Machine-learning estimates, not calculations

{"formula": "monoclinic ZrO2", "case": "single Li atom replacing Zr directly beside the In-on-Zr substitution", "xc": "estimated HSE06", "remark": "shallow levels aren't counted", "ε(+1/0) above the valence band maximum [eV]": 0.6}
{"formula": "3C-SiC", "sg": "F-43m", "case": "C_Si-Ga_C complex", "xc": "ML-predicted HSE06", "remark": "shallow levels aren't counted", "ε(+2/+1) − E_V [eV]": 0.24}
{"formula": "wurtzite GaN", "sg": "P63mc", "case": "Hf substituting for Ga next to P substituting for N", "xc": "ML-HSE06", "binding energy at E_F = the conduction band's bottom [eV]": -0.22}
{"formula": "bixbyite In2O3", "case": "Be_In-O_i complex", "xc": "estimated HSE06", "binding energy of the complex formed via Be_In(-1) + O_i(0) → Be_In–O_i(-1) [eV]": 0.8}
{"formula": "m-HfO2", "case": "substitutional Ag on the Hf sublattice paired with a Ba atom occupying a Hf site", "xc": "ML-HSE06", "energy lowering upon pairing, Ag_Hf(-1) + Ba_Hf(-1) → Ag_Hf–Ba_Hf(-2) [eV]": 1.4}
{"formula": "BN", "sg": "F-43m", "case": "nearest-neighbour pair of substitutional P on the N site and P at a site normally held by B", "xc": "surrogate HSE06", "remark": "shallow levels aren't counted", "ε(0/-2) − E_V [eV]": 5.56}
{"formula": "diamond", "case": "Mn at an interstitial site in the first coordination shell of S at a site normally held by C", "xc": "estimated HSE06", "binding energy for all-neutral constituents [eV]": 3.07}
{"formula": "α-quartz SiO2", "case": "S at a site normally held by O and a single Y atom replacing Si side by side", "xc": "surrogate HSE06", "remark": "shallow levels aren't counted", "energy of the +3/+2 transition above the valence band top [eV]": 0.68}